Machine-learning estimates, not calculations

interface between Ce(001) and ReB2(11−20) (rhenium diboride type) by surrogate r²SCAN+rVV10 (remark: this method has passed no lab check, and failed one on pairs that react) => work of separation 4 J/m²
film of Sr3Ti2O7(001) (I4/mmm) on GeTe(100) (Fm-3m) by surrogate r²SCAN+rVV10 => work of separation 0.7 J/m²